formula & method & remark & electron barrier height [eV] \\
\hline
Ta$_{2}$C/β-Ga$_{2}$O$_{3}$(-201) & ML-r2SCAN with HSE06 band edges & this method failed a lab check & -0.2 \\